film of BePd on InAs (110) by ML-DFT (r2SCAN) -> interface energy 0.8 J/m²
La5Ag4Sn in P4/mmm, (103) surface by ML-DFT (r2SCAN) -> work function 3.0 eV
NbMoAs2S4(0 0 1) in P2_1/m by ML-DFT (r2SCAN) -> work function 5.9 eV
LiZn3Br7 in C2/m by ML-hybrid DFT (HSE06) -> predicted band gap 4.4 eV